Estimates from a network trained on simulations for materials that may not exist:

ML-r2SCAN run on Pt (space group Im-3m), dilute Ag solute finished: enthalpy of dissolution of the solute from its elemental form = 0.1 eV
ML-r2SCAN with hybrid band edges run on Al₀.₅Hf₀.₅O₁.₂₇N₀.₃₂/gallium arsenide interface (remark: a learned potential made the glass; this method failed a lab check) finished: ΔEc (barrier for electrons) = 1.8 eV
ML-r2SCAN+rVV10 run on Mg2 P1 Se1 (space group Cm), (P_Se + Se_P) defect complex, charge: 0 finished: E_f (close antisite pair) = 0.2 eV
ML-HSE06 + spin-orbit coupling run on indium arsenide/ZnS₀.₃₁₂₅Te₀.₆₈₇₅ interface, coherently strained to (110)-oriented CdS₀.₅Se₀.₅ (remark: this method failed a lab check) finished: valence-band edge of InAs above that of ZnS₀.₃₁₂₅Te₀.₆₈₇₅ = 0.3 eV
ML-r2SCAN run on Ca3 Cl2 O5 W1 (space group Pnma) finished: CBM effective mass = 4 m_e
ML-r2SCAN+rVV10 run on amorphous Sn–Ge–Sb–Te (15 at.% Sn, 29 at.% Ge, 29 at.% Sb and 27 at.% Te) (remark: a learned potential made the glass) finished: energy of formation from the elements = 0.1 eV per atom
ML-r2SCAN+rVV10 run on bismuth(0001) on top of rock salt-type hafnium carbide (110) (remark: this method failed a lab check) finished: work of separation (WoS) = 1.9 J/m²
ML-HSE06 + spin-orbit coupling run on Zn0.1875Cd0.4375Mg0.375S/ZnSe0.8125Te0.1875 on ZnSe(001) (remark: this method failed a lab check) finished: conduction-band edge of ZnSe₀.₈₁₂₅Te₀.₁₈₇₅ above that of Zn₀.₁₈₇₅Cd₀.₄₃₇₅Mg₀.₃₇₅S = 0.3 eV
ML-r2SCAN+rVV10 run on Sc3AlCdO7 (space group Fd-3m), (100) surface finished: valence band maximum below the vacuum level = 5.7 eV
ML-r2SCAN run on Ca6Pd2In (space group Immm) finished: plasma energy = 2.3 eV
ML-r2SCAN run on amorphous Ca34Ti29Zr27Ni10 oxide (remark: a learned potential made the glass) finished: total dielectric constant (electronic + ionic) = 19
ML-r2SCAN+rVV10 run on ML bismuth selenide contacted by rhodium(111) finished: work per unit area to rigidly separate the interface = 1.7 J/m²
ML-r2SCAN with HSE06 band edges run on scandium antimonide on 6H-SiC(0001̄) (remark: this method failed a lab check) finished: barrier height ΦBn = 1.5 eV
ML-r2SCAN run on Ni2 O7 V2 (space group P2₁/c) finished: static dielectric constant = 9
ML-r2SCAN+rVV10 with HSE06 band edges run on c-BN(100)/aluminum phosphide (111)A heterojunction finished: valence-band edge of BN above that of AlP = -0.9 eV
ML-r2SCAN+U run on Al1 Ca2 O4 (space group Pna2₁) finished: CBM effective mass = 5 m_e
an ML model of a dielectric-dependent hybrid + spin-orbit coupling run on calcium hafnate/strontium stannate interface, coherently strained to (001)-oriented Ba₀.₅Sr₀.₅TiO₃ (remark: this method failed a lab check) finished: conduction-band edge of SrSnO₃ above that of CaHfO₃ = -2.5 eV
ML-r2SCAN with HSE06 band edges run on Nb₂AlC on c-BN(110) (remark: this method failed a lab check) finished: barrier height ΦBn = 3.1 eV
ML-r2SCAN run on Sc1 Se9 Tm2 Y3 (space group R3̄m) finished: CBM effective mass = 0.9 m_e
ML-r2SCAN run on SbY deposited on hafnium silicate, with 7 O/nm² at the interface (remark: a learned potential made the glass) finished: unrelaxed Wad = 2.2 J/m²
ML-r2SCAN run on Co1 H6 Mg1 Sr1 (space group P4/nmm) finished: E_form = -0.4 eV per atom
ML-r2SCAN run on Mo18 N19 Y3 (space group Cmmm) finished: shear modulus = 166 GPa
ML-r2SCAN with HSE06's shift run on amorphous Bi75Si25 oxide (remark: a learned potential made the glass; this method failed a lab check) finished: estimated Tauc-plot optical bandgap = 3.5 eV
ML-r2SCAN+rVV10 run on Co(0001) on YTaO4(−111) (M′-fergusonite structure) (remark: this method failed a lab check) finished: work of separation (WoS) = 1.1 J/m²
ML-r2SCAN with HSE06 band edges run on ZrW2 on α-Ga2O3(0001) (remark: this method failed a lab check) finished: barrier height ΦBn = 0.2 eV
ML-r2SCAN run on Al2 Ta3 (space group P4/mbm) finished: electrical resistivity at 300 K = 16 μΩ cm
ML-r2SCAN+rVV10 with HSE06 band edges run on β-MgSO₄, Mg-on-O antisite defect, in the growth that favours it most (remark: further charges may be stable) finished: formation energy with the Fermi level at midgap = 4.7 eV
ML-r2SCAN+rVV10 with HSE06 band edges run on ML MoSSe (S side down) contacted by nickel ditelluride (remark: this method failed a lab check) finished: barrier height ΦBn = 0.4 eV
ML-r2SCAN+U run on Ac2 O7 Ti2 (space group Fd3̄m), (100) surface, from the bulk band edges finished: valence band maximum below the vacuum level = 5.3 eV
ML-r2SCAN+rVV10 with HSE06 band edges run on TiW(111) [bcc (111)] contact on lanthanum disilicate (011) (remark: this method failed a lab check) finished: barrier height ΦBn = 2.4 eV
ML-r2SCAN run on As2 Ru2 Sr1 (space group I4/mmm), (116) surface finished: work function = 3.7 eV
ML-r2SCAN+rVV10 run on amorphous AlZnGeInOx (Al:Zn:Ge:In = 51:21:14:14) (remark: a learned potential made the glass) finished: Young's modulus of elasticity = 118 GPa